Surrogate-model predictions

According to ML-predicted r2SCAN+rVV10, I4/mmm Pt2Si(100) on P6/mmm TiB2(10-12) has a work of separation per unit area of 3.8 J/m².
According to ML-predicted r2SCAN+rVV10, Fm-3m ThN(110) on Fm-3m Pd(100) has a work of separation per unit area of 3.7 J/m².